Rough figures, taken from calculations and perturbed at random

{"compound": "diamond", "system": "single P atom replacing C immediately neighbouring the Si-on-C substitution", "method": "approximate HSE06", "location of ε(+1/-1) above the valence band edge [eV]": 4.61}
{"compound": "wurtzite GaN", "system": "nearest-neighbor pair of a missing Ga atom and Sc on the Ga site", "method": "approximate HSE06", "remark": "Sc_Ga–v_Ga can rearrange into a lower defect", "ε(+1/0) referenced to the valence band edge [eV]": 0.6}
{"compound": "silicon", "system": "nearest-neighbor pair of Te at a Si site and S on the Si site", "method": "approximate HSE06", "(+1/0) level measured from the valence band maximum [eV]": 1.09}
{"compound": "ferroelectric orthorhombic HfO2", "system": "La on Hf's site next to Si on Hf's site", "method": "approximate HSE06", "ε(0/-1) above the valence band maximum [eV]": 1.21}
{"compound": "α-quartz SiO2", "system": "Al on Si's site next to interstitial Cu", "method": "approximate HSE06", "binding energy in the neutral charge state [eV]": 7.06}
{"compound": "tetragonal rutile SnO2", "system": "1NN complex of Sb on the Sn sublattice with a vacant O site", "method": "approximate HSE06", "binding energy (Fermi level at the valence band's top) [eV]": -1.21}
{"compound": "monoclinic ZrO2", "system": "Sc on Zr's site next to Ti on Zr's site", "method": "approximate HSE06", "remark": "the host may rearrange around Sc_Zr–Ti_Zr(+1)", "thermodynamic charge transition level (+1/0) from the valence band [eV]": 0.62}
{"compound": "bixbyite In2O3", "system": "single F atom replacing O immediately neighbouring substitutional N on the O site", "method": "approximate HSE06", "fixed-charge binding energy for F_O(+1) + N_O(0) → F_O–N_O(+1) [eV]": -0.05}
{"compound": "zircon (ZrSiO4)", "system": "complex of La substituting for Zr and Y substituting for Zr", "method": "approximate HSE06", "remark": "a lower state of La_Zr–Y_Zr(+1) may be missing", "association energy for La_Zr(+1) + Y_Zr(0) → La_Zr–Y_Zr(+1) [eV]": 0.29}
{"compound": "h-BN", "space_group": "P63/mmc", "system": "Be on B's site next to interstitial H", "method": "approximate HSE06", "binding energy when E_F lies at the conduction band's bottom [eV]": -0.46}
{"compound": "HfZrO4", "space_group": "Pc", "system": "F replacing an O atom next to W at a Hf site, an ordered alloy", "method": "approximate HSE06", "binding energy of the complex formed via F_O(+1) + W_Hf(-1) → F_O–W_Hf(0) [eV]": 0.6}
{"compound": "zinc-blende InP", "space_group": "F-43m", "system": "nearest-neighbour configuration of substitutional Mg on the In site and one Mg atom in place of a host In atom", "method": "approximate HSE06", "remark": "the host may rearrange around Mg_In–Mg_In(0)", "ε(0/-2) above the valence band maximum [eV]": 0.57}
{"compound": "YF3", "space_group": "Pnma", "system": "Be migration by the interstitial mechanism, orthorhombic, charge +2", "method": "approximate r2SCAN", "migration barrier (along [0 1 0]) [eV]": 0.86}
{"compound": "wurtzite AlN", "space_group": "P63mc", "system": "Be on the Al sublattice immediately neighbouring the Zn_Al substitutional defect", "method": "approximate HSE06", "Fermi-level-dependent binding energy at the valence band's top [eV]": -0.15}
{"compound": "GaP", "space_group": "F-43m", "system": "Zr_int carrying total charge 0, zinc-blende, unpaired electrons: 2", "method": "approximate r2SCAN", "hopping barrier for long-range diffusion (in all three dimensions) [eV]": 1.66}
{"compound": "beta-Ga2O3", "system": "Ca_Ga-Zn_Ga pair", "method": "approximate HSE06", "energy released by the reaction Ca_Ga(0) + Zn_Ga(0) → Ca_Ga–Zn_Ga(0) [eV]": 0.69}
{"compound": "zinc-blende ZnSe", "system": "In on Zn's site next to N on Se's site", "method": "approximate HSE06", "complex binding energy with E_F at the conduction band's bottom [eV]": 0.82}
{"compound": "CdTe", "space_group": "F-43m", "system": "nickel migration by the interstitial mechanism, zinc-blende, charge 0", "method": "approximate HSE06", "remark": "The lowest form's or the saddle's largest moves, in the smaller cell and then in HSE06, add up to over 0.8 Å, so HSE06's value is less sure", "migration energy (in all three dimensions) [eV]": 0.33}
{"compound": "4H-SiC", "space_group": "P63mc", "system": "nearest-neighbor pair of boron on the silicon site and boron at a silicon site", "method": "approximate HSE06", "remark": "the host may rearrange around B_Si–B_Si(+2); at or just beyond a band edge in HSE06", "thermodynamic charge transition level (+2/0) from the valence band [eV]": 0.13}
{"compound": "Al2O3", "space_group": "C2/m", "system": "Pt atom at an interstitial site in the +2 charge state, θ-phase", "method": "approximate r2SCAN", "kinetic barrier to long-range diffusion (along [0 1 0]) [eV]": 0.8}
{"compound": "β-Si3N4", "system": "P on Si's site next to a vacancy of N", "method": "approximate HSE06", "remark": "P_Si–v_N can rearrange into a lower defect", "pair binding energy (P_Si(+1) + v_N(-1) → P_Si–v_N(0)) [eV]": 2.49}
{"compound": "zinc-blende SiGe", "space_group": "F-43m", "system": "B_Si-O_i pair, an ordered alloy", "method": "approximate HSE06", "remark": "at or just beyond a band edge in HSE06", "transition level above valence band (+1/-1) [eV]": -0.06}
{"compound": "zinc-blende GaAs", "system": "Cu on Ga's site next to Zn on Ga's site", "method": "approximate HSE06", "transition level for -2/-3 relative to the VBM [eV]": 0.74}
{"compound": "WSe2", "space_group": "P63/mmc", "system": "Ge migration by the interstitial mechanism, bulk 2H, charge +2", "method": "approximate r2SCAN", "remark": "r2SCAN's barrier changed by -0.14 eV from the smaller supercell to the larger, so it may not be converged in the cell's size", "migration barrier (within the (0 0 1) plane) [eV]": 1.37}
{"compound": "ZnTe", "space_group": "F-43m", "system": "interstitially diffusing W in charge state 0, zinc-blende, unpaired electrons: 4", "method": "approximate r2SCAN", "remark": "The search reached its limit of time before it had tried every likely hop, so a lower path is likelier than usual", "hopping barrier for long-range diffusion (in all three dimensions) [eV]": 0.43}
{"compound": "zinc-blende BAs", "system": "one As atom in place of a host B atom immediately neighbouring C on the As sublattice", "method": "approximate HSE06", "remark": "As_B–C_As(+1) can rearrange into a lower defect; As_B–C_As can rearrange into a lower defect", "complex binding energy with E_F at mid-gap [eV]": 2.03}
{"compound": "tetragonal GeO2", "system": "Sb_Ge substitution paired with a missing Ge atom", "method": "approximate HSE06", "remark": "v_Ge can rearrange into a lower defect", "defect-pair binding energy for Sb_Ge(+1) + v_Ge(-3) → Sb_Ge–v_Ge(-2) [eV]": 1.91}
{"compound": "wurtzite ZnO", "space_group": "P63mc", "system": "Ag substituting for Zn with the F-on-O substitution as its nearest neighbour", "method": "approximate HSE06", "binding energy in the neutral charge state [eV]": 2.32}
{"compound": "hexagonal La2O3", "space_group": "P-3m1", "system": "Ge_La-V_La complex", "method": "approximate HSE06", "remark": "Ge_La–v_La can rearrange into a lower defect", "binding energy (positive if they attract) (Ge_La(+1) + v_La(-3) → Ge_La–v_La(-2)) [eV]": 0.81}
{"compound": "zinc-blende AlAs", "space_group": "F-43m", "system": "oxygen in place of one arsenic atom", "method": "approximate HSE06", "location of ε(0/-1) above the valence band edge [eV]": 1.3}
{"compound": "bixbyite Sc2O3", "system": "interstitial Hf atom in charge state +4", "method": "approximate r2SCAN", "remark": "In r2SCAN another form that isn't compact lies up to 0.1 eV below the one that the barrier counts from", "migration energy (in all three dimensions) [eV]": 3.41}
{"compound": "hafnon, HfSiO4", "system": "phosphorus atom occupying a silicon site next to a vacant oxygen site", "method": "approximate HSE06", "binding energy (positive if they attract) (P_Si(+1) + v_O(+2) → P_Si–v_O(+3)) [eV]": -0.72}